Q: What does ML-r2SCAN give for Cs2Li3AlO4 (Ibam)?
A: The hole mass is 4.0 m_e.

Task: estimate the ML-r2SCAN result for amorphous aluminum silicon boron oxide (Si/(Al+Si+B) = 0.23, B/(Al+Si+B) = 0.15) (remark: a learned potential made the glass).
Answer: static dielectric constant 6.46

Task: estimate the ML-r2SCAN with HSE06 band edges result for a ScNi₂/GaN(0001) Schottky contact (remark: this method failed a lab check).
Answer: electron barrier 0.85 eV

Task: estimate the ML-PBEsol result for Be₂Nb₂O₇(101) surface (P1̄).
Answer: surface energy 0.83 J/m²

Q: What does ML-r2SCAN give for Pd/Tm site exchange in Tm₂Pd₁₂N₇ (P6̄) (charge: 0)?
A: The energy to exchange two nearby atoms is 2.07 eV.

Q: What does ML-HSE06 give for YBiO₂S (P2₁/m)?
A: The static permittivity is 23.1.

Q: What does ML-r2SCAN give for amorphous zinc titanium aluminum oxide (Ti/(Zn+Ti+Al) = 0.25, Al/(Zn+Ti+Al) = 0.22) (remark: a learned potential made the glass)?
A: The static dielectric constant is 15.3.

Q: What does ML-HSE06 give for Sc₂GeSe (R3̄m)?
A: The predicted band gap is 0.00 eV.